Approximate values from a learned model for possibly hypothetical materials (not calculations).

[ML-r²SCAN] MnBa/a-HfO2 interface (remark: a learned potential made the glass): work of separation with slabs frozen at the interface geometry = 2.26 J/m²
[ML-r²SCAN] YSb on ZnTe(110): interface energy per unit area = -0.16 J/m²